Estimated by a model fitted to DFT

Within ML-estimated r2SCAN+rVV10, I4/mmm TiH2(101) on R3m MoS2(0001) (remark: this method failed a lab check: work of separation) is found to have a work of separation of 1.24 J/m².
cubic ThN(111) grown on rhombohedral LaAlO3(0001) was studied in ML-estimated r2SCAN+rVV10 (remark: this method failed a lab check: work of separation), where its work of separation equals 1.37 J/m².
cubic YZn(100) grown on C15 YPt2(110) was studied in ML-estimated r2SCAN+rVV10, where its work of separation equals 3.59 J/m².
Within ML-estimated r2SCAN+rVV10, Pmmn Cu3Al(001) on Fm-3m Cu(111) is found to have a work of separation of 3.34 J/m².
Within ML-estimated r2SCAN+rVV10, cubic RbCl(100) grown on cubic CaTe(100) is found to have a work of separation of 0.52 J/m².
trigonal Ti2O(10-10) grown on bcc Nb(110) was studied in ML-estimated r2SCAN+rVV10, where its work of separation equals 4.43 J/m².
tetragonal Hf2Ge(101) grown on TaN(10-10) (P-6m2) was studied in ML-estimated r2SCAN+rVV10, where its work of separation equals 2.34 J/m².
Within ML-estimated r2SCAN+rVV10, rhombohedral Bi(01-12) grown on ilmenite-type CaSnO3(10-14) (remark: this method failed a lab check: work of separation) is found to have a work of separation of 0.48 J/m².
Within ML-estimated r2SCAN+rVV10, rock-salt ThP(100) grown on orthorhombic Sb2Se3(100) (remark: this method failed a lab check: work of separation) is found to have a work of separation of 1.06 J/m².
Within ML-estimated r2SCAN+rVV10, cubic Rb2Se(110) grown on orthorhombic Sr2Ta2O7(010) is found to have a work of separation of 0.75 J/m².
Within ML-estimated r2SCAN+rVV10, γ′-Cu3Al(100) grown on cubic V3Sn(110) is found to have a work of separation of 4.09 J/m².
P213 CoSi(100) on Pm-3m TbMg(100) was studied in ML-estimated r2SCAN+rVV10, where its work of separation equals 3.2 J/m².
cubic TmMg(100) grown on B2 HoRh(110) was studied in ML-estimated r2SCAN+rVV10, where its work of separation equals 2.55 J/m².
Within ML-estimated r2SCAN+rVV10, tetragonal K2PtCl4(111) grown on tetragonal SnO2(100) is found to have a work of separation of 0.52 J/m².
Within ML-estimated r2SCAN+rVV10, Pm-3m NiAl(111) on Cmcm TiSi2(001) is found to have a work of separation of 3.48 J/m².
Within ML-estimated r2SCAN+rVV10, hexagonal PrBr3(10-11) grown on cubic CdS(100) is found to have a work of separation of 0.55 J/m².